Surrogate-model predictions

Ge-I, Te_Ge–As_Ge complex by estimated HSE06 hybrid DFT (remark: shallow levels aren't counted) → transition level ε(3+/2+) measured from the VBM 0.14 eV
zinc-blende GaAs, Ta_Ga–Hf_Ga complex by estimated HSE06 hybrid DFT (remark: shallow levels aren't counted) → transition level ε(3+/2+) measured from the VBM 0.3 eV
diamond cubic Si (Fd-3m), S_Si–I_Si complex by ML-HSE06 hybrid DFT (remark: shallow levels aren't counted) → transition level ε(+/0) measured from the VBM 1.05 eV
alpha-quartz SiO2 (P3221), B on Si's site next to Na on Si's site by ML-HSE06 hybrid DFT (remark: shallow levels aren't counted) → transition level ε(−/2−) measured from the VBM 3.25 eV